Estimated by a model fitted to DFT

Calculations on O in interstitial configuration carrying total charge -2 in AlAs (space group F-43m) (zinc-blende) with estimated r2SCAN yield a migration barrier of 2.15 eV.

With ML-predicted HSE06, we obtain for Ti hopping via vacancies in SiC (space group F-43m) (3C, on Si's site, paired with a vacancy of Si, charge +4) a migration barrier of 5.31 eV.

Calculations on vacancy-mediated Lu_In (V_In partner) [-3] in InP (zinc-blende) with estimated r2SCAN yield a hopping barrier for long-range diffusion of 1.74 eV.

Calculations on C(i) [-2] in GeO2 (space group P3121) (α-quartz) with estimated r2SCAN yield a migration energy of 1.77 eV.

Calculations on Li_Cu bound to a nearest-neighbour Cu vacancy in fcc Cu with estimated r2SCAN yield a migration barrier of 0.69 eV.

With surrogate r2SCAN, we obtain for interstitially diffusing Br, q = -1 in garnet Y3Al5O12 a long-range migration barrier of 0.78 eV.

Calculations on interstitial vanadium diffusion in zinc blende BAs (space group F-43m) (+1 charge state) with ML-predicted r²SCAN yield a migration barrier of 2.38 eV.

Calculations on interstitial Zr atoms carrying total charge +2 in zinc-blende GaP with surrogate HSE06 yield a kinetic barrier to long-range diffusion of 1.82 eV.